At the ML-r²SCAN+U level, Mg9V16O25 [C2/m] shows a rigidity modulus of 116 GPa.
According to ML-HSE06 on a learned potential's paths, Ba vacancy diffusion in Ba5Ge8O21 [C2/c] (ion charge: 2, path: the easiest) has a migration barrier of 1.19 eV.
According to ML-r²SCAN+D3, melt-quenched amorphous Si–As–Sb (25 at.% Si, 54 at.% As and 21 at.% Sb) (remark: a learned potential made the glass) has a formation energy per atom of -0.04 eV atom⁻¹.
At the ML-r²SCAN with HSE06 band edges level, Li on Ca's site in Ca2AuZn2P3 [P63/mmc] (remark: further charges may be stable) shows a (-/0) charge transition level above the VBM of 0.03 eV.
At the ML-r²SCAN+U level, Sr3Ti12Si2O31(001) [Pmmn] shows a valence band maximum below the vacuum level of 7.15 eV.
According to ML-r2SCAN, melt-quenched amorphous Si-Al-O-N (cation ratio Si:Al = 92:8, N/(N+O) = 0.43) (remark: a learned potential made the glass) has a static k value of 6.11.
At the ML-HSE06 level, the (100) surface plane of BaGdCuO2(BO3) [P4bm] (from the bulk band edges) shows a valence band maximum below the vacuum level of 6.49 eV.
According to ML-r2SCAN, Sc4Ru3Sn [R-3m] has a ΔHf of -0.61 eV atom⁻¹.
According to an ML model of the study of a defect (r²SCAN, against HSE06's band edges), H_i in AgCuHgGeTe4 [I-4] (remark: further charges may be stable) has a ΔHf of the defect at EF = E_VBM + Eg/2 in its most favorable growth limit of 1.46 eV.
According to ML-r²SCAN with HSE06's shift, amorphous Al19Ga81 (remark: a learned potential made the glass; this method failed a lab check) has a predicted band gap energy by the Tauc method of 1.47 eV.
At the ML-r2SCAN level, Ca2LaMg2 [P6_3/mmc] shows a plasma energy ħω_p of 2.44 eV.
At the ML-r2SCAN level, the (11-26) surface of Sc2SeS [R3m] shows a work function of 3.04 eV.
According to ML-r²SCAN+rVV10, amorphous Hf42La32B26 oxide (remark: a learned potential made the glass) has a Young's modulus of 98 GPa.
At the ML-HSE06 level, Br_O in octalithium plumbate (Li8PbO6) [R-3] (remark: further charges may be stable) shows a (0/+) charge transition level above the VBM of 3.46 eV.
At the ML-r²SCAN+rVV10 level, C13H15Cl4N3O2Sn [P-1] shows an effective hole mass of 8.5 m_0.
According to ML-HSE06, Cu8TeS5 [Pnma] has a predicted band gap of 0.00 eV.
According to ML-r²SCAN with HSE06 band edges, YCu5 on top of AlGaSb2(110) (remark: this method failed a lab check) has an Ec − EF at the interface of 0.31 eV.
According to ML-r²SCAN+rVV10, InCu3Te10Au4 [C2/m] has a plasma energy ħω_p of 3.07 eV.
At the ML-r²SCAN+rVV10 level, I-4 ZnAl2Te4(100) on P63/mmc MoTe2(0001) (remark: this method failed a lab check) shows a work of separation per unit area of 0.14 J/m2.
According to ML-r²SCAN+U, Cr2W3O12 [R-3] has an effective hole mass of 28.0 m_0.
At the ML-r2SCAN level, caesium perchlorate (CsClO4) [P4/ncc] shows a bulk modulus K of 16.0 GPa.
At the ML-r²SCAN+rVV10 with HSE06 band edges level, P-6m2 WC(10-10) on P21/c SrNb2O6(010) (remark: this method failed a lab check) shows an Ec − EF at the interface of 1.07 eV.
At the ML-r2SCAN level, MnPtSc2O6 [R-3] (at T = 300 K) shows a lattice thermal conductivity κ_pure of isotopically pure material of 8.7 W/(m K).
According to ML-HSE06 with spin-orbit coupling where it matters, over all directions, CsZnBP2O8 [P-1] has a me* of 0.54 m_0.
At the ML-r2SCAN level, Hf5Ga2 [C2/c] shows a bulk modulus K of 118 GPa.
According to an ML model of the study of adsorption in HSE06 (starting from r²SCAN's structures), the (11-1) surface of VZnAs4Ir3O18 [Cc] has a HSE06 ΔE_ads(H) of -1.66 eV.
According to ML-r2SCAN, Zr solute in Rh at 400 K has a free energy of grain boundary segregation of -0.61 eV.
According to ML-r2SCAN, crystalline Al3Ta on top of a-SiO2 (remark: a learned potential made the glass) has a W_sep (unrelaxed) of 1.01 J/m2.
At the ML-r²SCAN+rVV10 level, K3Sc3Mn6CrO21 [P-1] shows a predicted band gap of 0.83 eV.
At the ML-HSE06 level, Ta2S5 [I-4] shows a predicted band gap of 1.09 eV.
According to ML-r2SCAN, AlBPN [R3m] has a bulk modulus K of 178 GPa.
At the ML-r2SCAN level, FeTe2Pt4 [P-3m1] shows a ΔHf of -0.16 eV atom⁻¹.